interface between tantalum hemicarbide and silicon(001) / ML-r²SCAN with HSE06 band edges (remark: this method failed a lab check) / φ_Bn 0.32 eV